Surrogate-model predictions for known or invented materials

With ML-r²SCAN+U, we obtain for Co2 Na1 O4 in No. 59 (remark: without LO-TO splitting) a highest-frequency Γ mode without LO–TO splitting of 649 cm^-1.

Calculations on the (21$\bar{3}$1) surface of Rb1 S14 Ta1 W6 in No. 174 (from the bulk band edges) with ML-hybrid DFT (HSE06) yield an ionisation energy of 5.28 eV.